Machine-learning estimates, not calculations

formula & system & functional & complex binding energy, Ni_Ge(0) + Te_O(+2) → Ni_Ge–Te_O(+2) [eV] \\
\hline
rutile GeO2 & complex of a nickel atom occupying a germanium site and tellurium at an oxygen site & ML-HSE06 & 2.74 \\